Estimates for ideal, clean interfaces

Q: What does ML-predicted r2SCAN+rVV10 give for PtSi(100) grown on LiTl(100)?
A: The ideal work of separation (W_sep) is 2.26 J/m2.

Task: estimate the ML-predicted r2SCAN+rVV10 result for Ti₃Al(10-10) grown on Pt₃Si(11-1).
Answer: ideal work of separation (W_sep) 5.16 J/m2

Q: What does ML-predicted r2SCAN+rVV10 give for HoTl(111) grown on PrCd(111)?
A: The ideal work of separation (W_sep) is 2.43 J/m2.

Task: estimate the ML-predicted r2SCAN+rVV10 result for Ir(110) grown on TaS₂(0001).
Answer: ideal work of separation (W_sep) 2.1 J/m2

Q: What does ML-predicted r2SCAN+rVV10 give for TaB₂(0001) grown on YbSi₂(11-20)?
A: The ideal work of separation (W_sep) is 3.44 J/m2.

Q: What does ML-predicted r2SCAN+rVV10 give for LiPb(01-12) grown on ZnO(11-20) (remark: this method failed a lab check: work of separation)?
A: The ideal work of separation (W_sep) is 1.02 J/m2.

Task: estimate the ML-predicted r2SCAN+rVV10 result for NbGa₃(001) grown on Ti(0001).
Answer: ideal work of separation (W_sep) 3.95 J/m2

Task: estimate the ML-predicted r2SCAN+rVV10 result for TiSi₂(010) [Fddd] grown on Ni₃Ge(100).
Answer: ideal work of separation (W_sep) 5.08 J/m2

Q: What does ML-predicted r2SCAN+rVV10 give for Ga₂AsP(100) [zincblende (110)] grown on Sr₃Sn₂O₇(100)?
A: The ideal work of separation (W_sep) is 0.6 J/m2.

Q: What does ML-predicted r2SCAN+rVV10 give for PrB₆(111) grown on InF₃(0001) (remark: this method failed a lab check: work of separation)?
A: The ideal work of separation (W_sep) is 0.88 J/m2.

Q: What does ML-predicted r2SCAN+rVV10 give for Ir₃Si(110) grown on PtGe(001)?
A: The ideal work of separation (W_sep) is 3.64 J/m2.

Task: estimate the ML-predicted r2SCAN+rVV10 result for P42/mnm V8N(100) on Pm-3m LaCd(111).
Answer: ideal work of separation (W_sep) 2.9 J/m2